Output of a DFT surrogate for materials that may not exist (not first-principles results):

ML-r2SCAN+U predicts that TiCoMo3O13 in P4/mbm has a G-modulus of 33.3 GPa.
ML-r2SCAN meta-GGA gives HfV2Co in R-3m a G-modulus of 69 GPa.
ML-r2SCAN meta-GGA predicts that BaCaYZr2Ga2 in Pnma has a G-modulus of 24.8 GPa.
ML-r2SCAN meta-GGA gives ZnGaGeAs3 in P2221 a G-modulus of 44.9 GPa.
ML-r2SCAN meta-GGA predicts that Ca2Pt2YAl3 in Cm has a G-modulus of 35.7 GPa.
ML-r2SCAN+U predicts that Mn5V4O12 in Pm-3n has a G-modulus of 50 GPa.
ML-r2SCAN meta-GGA predicts that In2CuAl in Cc has a G-modulus of 28.4 GPa.
ML-r2SCAN meta-GGA predicts that Mn2CrO6 in P-31m has a G-modulus of 131 GPa.